Estimated by a model fitted to DFT

* diamond cubic Si in Fd-3m, Bi at a Si site next to a Co atom at an interstitial site: ML-HSE06 (remark: shallow levels aren't counted) +2/+1 level, VBM-referenced 0.71 eV
* monoclinic ZrO2 in P21/c, vacancy of O next to a vacancy of Zr: ML-predicted HSE06 complex binding energy, v_O(+2) + v_Zr(-4) → v_O–v_Zr(-2) 3.08 eV
* TaC in Fm-3m, P_Ta-V_Ta pair, rock-salt: ML-estimated r2SCAN migration barrier 4.61 eV
* BN in F-43m, interstitial gold diffusion, zinc-blende, charge +1: estimated HSE06 migration barrier 1.68 eV
* orthorhombic Si2N2O, C_i in charge state +2: ML-predicted r2SCAN migration energy 1.33 eV
* alpha-quartz SiO2, first-neighbour pair formed by substitutional Ag on the Si site and Cd on the Si sublattice: ML-estimated HSE06 (remark: shallow levels aren't counted) (-4/-5) level measured from the valence band maximum 5.22 eV
* β-Ga2O3, Re on Ga's site next to interstitial K: ML-HSE06 stabilization energy of the pair in Re_Ga(+2) + K_i(+1) → Re_Ga–K_i(+3) -0.73 eV
* bixbyite Y2O3, complex of In at a site normally held by Y and one F atom in an interstitial position at nearest-neighbour separation: estimated HSE06 binding energy of the -3 complex -0.28 eV